Rough figures, taken from calculations and perturbed at random

* c-Si, Na_{i}-In_{Si} complex: approximate HSE06 pair binding energy (energy cost of separating the pair) for neutral defects 1.35 eV
* bixbyite In2O3, K diffusing interstitially, charge state +1: approximate r²SCAN E_mig for 3D diffusion 2.46 eV
* beta-Ga2O3 (C2/m), Mg on Ga's site next to a vacancy of Ga: approximate HSE06 (remark: Mg_Ga–v_Ga(+1) can rearrange into a lower defect; the host may rearrange around Mg_Ga–v_Ga(+1); Mg_Ga–v_Ga can rearrange into a lower defect; v_Ga(+1) can rearrange into a lower defect; the host may rearrange around v_Ga(+1); v_Ga can rearrange into a lower defect) pair binding energy (energy cost of separating the pair) for Mg_{Ga}^{×} + v_{Ga}^{•} -> (Mg_{Ga}-v_{Ga})^{•} 0.65 eV
* ordered zinc blende Si0.5Ge0.5, Sb diffusing interstitially, charge state +1: approximate r²SCAN (remark: In r2SCAN a form with the displaced host atom further from the guest, or the host further rearranged, lies up to 0.2 eV below the lowest compact form; In r2SCAN the search met a form with two or more host atoms on other elements' sites, 1.3 eV under the path's top) E_mig for 3D diffusion 0.62 eV
* Hf1 O2 (No. 29), Ta_{Hf}-C_{O} complex: approximate HSE06 (remark: some electrons of C_O–Ta_Hf(-5) may be the host's own; C_O–Ta_Hf(-5) may not be converged; some electrons of Ta_Hf(-3) may be the host's own) pair binding energy (energy cost of separating the pair) for C_{O}′′ + Ta_{Hf}′′′ -> (C_{O}-Ta_{Hf})′′′′′ -0.05 eV
* sinoite (Si2N2O), B_{Si}-Al_{Si} complex: approximate HSE06 (0/-) charge transition level above the VBM 0.78 eV
* zinc blende InP, Mn diffusing interstitially, charge state +2, unpaired electrons: 5: approximate r²SCAN E_mig for 3D diffusion 1.23 eV
* baddeleyite (ZrO2), F_{i}-Cl_{O} complex: approximate HSE06 (2+/0) charge transition level above the VBM 1.31 eV
* hexagonal La2O3 (No. 164), Ge_{La}-Ge_{La} complex: approximate HSE06 (remark: some electrons of Ge_La–Ge_La(-4) may be the host's own; Ge_La–Ge_La(-4) may not be converged; the host may rearrange around Ge_La–Ge_La(-4)) pair binding energy (energy cost of separating the pair) for Fermi level at the conduction band minimum -1.69 eV
* molybdenite (MoS2) (No. 194), H_{i}-v_{S} complex: approximate HSE06 (+/0) charge transition level above the VBM -0.2 eV
* WS2 (P63/mmc), Hf migration by the interstitial mechanism, bulk 2H, charge 0: approximate r²SCAN (remark: In r2SCAN a form with the displaced host atom further from the guest, or the host further rearranged, lies up to 0.2 eV below the lowest compact form; If the spin changes on the way, to 2 unpaired electrons, the barrier in r2SCAN could be as low as 0.64 eV; If the spin changes on the way, to 2 unpaired electrons, the barrier in HSE06 could be as low as 0.69 eV) migration energy for two-dimensional diffusion in the (0 0 1) plane 0.53 eV
* zinc blende GaAs, Si diffusing interstitially, charge state 0: approximate r²SCAN E_mig for 3D diffusion 0.96 eV